Rough figures, taken from calculations and perturbed at random

* α-quartz SiO2, Zr atom occupying a Si site next to the O vacancy: approximate HSE06 Fermi-level-dependent binding energy at mid-gap 0.07 eV
* monoclinic HfO2, nearest-neighbor pair of a H atom at an interstitial site and Nb in place of one Hf atom: approximate HSE06 defect-pair binding energy for Nb_Hf(+1) + H_i(-1) → Nb_Hf–H_i(0) 1.12 eV
* bixbyite In2O3 in Ia-3, nearest-neighbour pair of a single N atom replacing O and W at a site normally held by In: approximate HSE06 charge-neutral pair binding energy 2.71 eV
* SiGe, ordered as zinc blende (the real alloy is random), complex of P replacing a Ge atom and a V_Ge vacancy: approximate HSE06 (remark: P_Ge–v_Ge(0) can rearrange into a lower defect; P_Ge–v_Ge can rearrange into a lower defect; v_Ge(0) can rearrange into a lower defect) binding energy in the neutral charge state 1.06 eV
* hexagonal La2O3 in P-3m1, F on O's site next to Si on La's site: approximate HSE06 binding energy for E_F pinned at mid-gap 0.16 eV
* antiferrodistortive SrTiO3, complex of a vacancy left by a missing Sr atom and the H interstitial at nearest-neighbour separation: approximate HSE06 (remark: sensitive to the host's soft mode; the perfect host can distort, which the reference lacks; the host may rearrange around v_Sr–H_i(+1); the host may rearrange around v_Sr(0)) binding energy (positive if they attract) (v_Sr(0) + H_i(+1) → v_Sr–H_i(+1)) 0.93 eV
* zinc-blende GaAs, Be_Ga-Li_i complex: approximate HSE06 E_B (neutral) 1.94 eV
* wurtzite AlN in P63mc, complex of O at a N site and O replacing a N atom: approximate HSE06 binding energy at E_F = mid-gap -0.42 eV
* Hf0.5Zr0.5O2 in hafnia's polar orthorhombic form, with Hf and Zr in alternate (001) planes, substitutional scandium on the hafnium sublattice next to silicon at a hafnium site: approximate HSE06 (remark: some electrons of Sc_Hf–Si_Hf(-3) may be the host's own; some electrons of Si_Hf(-2) may be the host's own) binding energy of the pair in charge state -3 0.04 eV
* zinc-blende GaSb, H interstitial paired with substitutional Be on the Ga site at nearest-neighbour distance: approximate HSE06 charge-conserving binding energy for Be_Ga(-1) + H_i(+1) → Be_Ga–H_i(0) 0.38 eV
* 4H-SiC, B_C substitution next to an O atom occupying a C site: approximate HSE06 charge-conserving binding energy for B_C(-1) + O_C(0) → B_C–O_C(-1) 0.42 eV
* α-Al2O3, complex of a Ga atom occupying an Al site and interstitial Cu: approximate HSE06 binding energy of the neutral pair 1.77 eV
* wurtzite ZnO in P63mc, Mg substituting for Zn with a single S atom replacing O as its nearest neighbour: approximate HSE06 binding energy evaluated at mid-gap -0.18 eV
* rock-salt MgO, Na at a site normally held by Mg paired with the Li-on-Mg substitution at nearest-neighbour distance: approximate HSE06 charge-conserving binding energy for Li_Mg(-1) + Na_Mg(-1) → Li_Mg–Na_Mg(-2) -0.35 eV
* diamond, nearest-neighbor pair of S substituting for C and a P_C substitution: approximate HSE06 (remark: P_C–S_C(+3) may not be converged) pair binding energy at total charge +3 -3.06 eV
* germanium, Ga_Ge substitution next to Si on the Ge site: approximate HSE06 binding energy for E_F pinned at the valence band's top -0.44 eV